Surrogate-model predictions for possibly hypothetical materials (not calculations).

La₄Mn₃Sb₈ (space group P4̄m2, #115) by ML-r²SCAN -> bulk modulus K 59 GPa
Ni₂Al₂Bi(0001) surface (space group P3m1, #156) by ML-r²SCAN -> r2SCAN-calculated oxygen adsorption energy ΔE_O 1.6 eV
wolframite-type indium tantalate (010)/nickel (001) interface by ML-r²SCAN+rVV10 with HSE06 band edges -> n-type Schottky barrier height 1.8 eV
Au₄InSb₃(101̄2) surface (space group P6̄m2, #187) by an ML model of the study of adsorption in HSE06 (starting from r²SCAN's structures) -> HSE06 adsorption energy of O 1.3 eV
Cs₂SiH₆ (space group C2, #5) by ML-r²SCAN -> formation energy per atom -0.2 eV atom⁻¹
CoRhO₂ (space group Pmma, #51) by ML-HSE -> predicted bandgap energy 0.0 eV
MgSe₀.₈₇₅S₀.₁₂₅/MgTe₀.₂₅Se₀.₇₅ heterostructure on a (110) CdS₀.₄₃₇₅Se₀.₅₆₂₅ substrate by ML-HSE06 + SOC (remark: this method failed a lab check) -> conduction band offset (MgSe₀.₇₅Te₀.₂₅ relative to MgS₀.₁₂₅Se₀.₈₇₅) 0.2 eV
ZnBeSi2O6 (space group Ibam) by ML-HSE -> ε_∞ 2.6
Co₃Sn₃Mo₇O₂₁ (space group P1, #1) by ML-r²SCAN+U -> electron effective mass m* 9 mₑ
K₃Ba₂Ca₂Bi₃F₂₀(118) surface (space group I4₁/amd, #141) by ML-r²SCAN -> surface energy 0.4 J m⁻²
Al–Si–O–N glass (32.7 at.% Al, 9.2 at.% Si, 39.5 at.% O and 18.6 at.% N) by ML-r²SCAN+rVV10 (remark: a learned potential made the glass) -> formation energy E_f -2.5 eV atom⁻¹
NbIr₃ (111) covered by ruthenium diboride (001) by ML-r²SCAN+rVV10 (remark: this method failed a lab check) -> work of separation 4.6 J m⁻²
Si–Ca–O–N glass (28.9 at.% Si, 13 at.% Ca, 32.5 at.% O and 25.6 at.% N) by ML-r²SCAN+rVV10 (remark: a learned potential made the glass) -> elastic modulus (E) 114 GPa
Ra₂TaTiO₆ (space group Fm3̄m, #225), diffusion of interstitial Ra, ion charge: 2, path: the easiest by ML-HSE06 on a learned potential's paths -> migration energy 0.8 eV
aluminum antimonide (111)B covered by cubic carbon (111), coincidence cell 2 by ML-r²SCAN+rVV10 with HSE06 band edges -> valence band offset (C relative to AlSb) -0.7 eV
Ga₀.₃₁₂₅Al₀.₆₈₇₅As/AlP₀.₆₂₅As₀.₃₇₅ heterostructure on a (001) GaAs₀.₅P₀.₅ substrate by ML-HSE06 + SOC (remark: this method failed a lab check) -> conduction band offset (AlAs₀.₃₇₅P₀.₆₂₅ relative to Al₀.₆₈₇₅Ga₀.₃₁₂₅As) -0.3 eV
BaBiSb(110) surface (space group P2₁/m, #11) by ML-r²SCAN+rVV10 -> surface energy 0.5 J m⁻²
Ti₄GeNi₂Se (space group P6̄m2, #187) by ML-r²SCAN -> plasma frequency ω_p 2.4 eV
Ta–Si–O–N glass (17.5 at.% Ta, 16.8 at.% Si, 42 at.% O and 23.6 at.% N) by an ML model of a learned potential -> specific mass 5.4 g/cm3
GaGeS glass (atomic ratio Ga:Ge:S = 41:22:37) by ML-r²SCAN+rVV10 (remark: a learned potential made the glass) -> formation energy E_f -0.4 eV atom⁻¹
ScHf(101̄0) surface (space group P6̄m2, #187) by ML-r²SCAN -> surface energy 1.6 J m⁻²
Bi₄Ni₅La(010) surface (space group Pmmm, #47) by ML-r²SCAN -> work function 3.9 eV
KC₃H₃O₃ bilayer by ML-r²SCAN+rVV10 (remark: this method failed a lab check) -> work of separation 0.22 J m⁻²
Ca₃Sc(CO₃)F₇ (space group Cmcm, #63), pair of Ca_Sc and Sc_Ca antisite defects, charge: 0 by ML-r²SCAN -> defect formation energy E_form of a closely spaced antisite pair 1.2 eV
NaErPd₂O₆ (space group Pmn2₁, #31) by ML-r²SCANh -> static k value 17
Mg3WN4 (space group Pmn21), Cr on Mg's site by ML-r²SCAN with HSE06 band edges (remark: further charges may be stable) -> (+/0) CTL above the VBM 2.6 eV
scandium (101̄0)/monolayer arsenene contact by ML-r²SCAN+rVV10 with HSE06 band edges (remark: this method failed a lab check) -> n-type Schottky barrier height 1.4 eV
film of gold (100) on praseodymium nitride (100) by ML-r²SCAN+rVV10 with HSE06 band edges (remark: this method failed a lab check; 4f levels left out) -> n-type Schottky barrier height -0.2 eV
Tl2IrO6 (space group P42/mnm) by ML-r²SCAN (remark: without LO-TO splitting) -> highest-frequency Γ mode without LO–TO splitting 710 cm^-1
GaSiSbTeS glass (atomic ratio Ga:Si:Sb:Te:S = 28:6:30:21:15) by ML-r²SCAN+D3 (remark: a learned potential made the glass) -> energy of formation -0.2 eV atom⁻¹
TmMoO₄Br(100) surface (space group P1̄, #2) by ML-r²SCAN (remark: 4f levels left out) -> ionization potential 7.8 eV
SnCa₃S₆(100) surface (space group P2₁, #4) by ML-r²SCAN -> ionization potential 5.2 eV